Estimates for ideal, clean interfaces

We ran surrogate r2SCAN+rVV10 on P3112 V6C5(0001) on Pnma Ni3B(010) and found that its work of separation (WoS) is 5.7 J m-2.

When AgTaF6(001) [P4_2/mcm] deposited on BaTe(100) [Fm-3m] is calculated with surrogate r2SCAN+rVV10, the work of separation (WoS) is 0.8 J m-2.

When HoRh(100) [Pm-3m] deposited on YIr2(100) [Fd-3m] is calculated with surrogate r2SCAN+rVV10, the work of separation (WoS) is 4.3 J m-2.

We ran surrogate r2SCAN+rVV10 on HoHg(100) [Pm-3m] deposited on Cu2ZnSiTe4(001) [I-42m] (remark: this method failed a lab check: work of separation) and found that its work of separation (WoS) is 2.4 J m-2.

We ran surrogate r2SCAN+rVV10 on Fm-3m Pd(100) on P213 PdGa(100) and found that its work of separation (WoS) is 3.4 J m-2.

When I41md TaP(001) on P4/mmm FeNi(001) is calculated with surrogate r2SCAN+rVV10, the work of separation (WoS) is 4.4 J m-2.

When Co(100) [Fm-3m] deposited on AuZn(111) [Pm-3m] is calculated with surrogate r2SCAN+rVV10, the work of separation (WoS) is 3.2 J m-2.

We ran surrogate r2SCAN+rVV10 on YPd3(100) [Pm-3m] deposited on SrSe(100) [Fm-3m] (remark: this method failed a lab check: work of separation) and found that its work of separation (WoS) is 1.3 J m-2.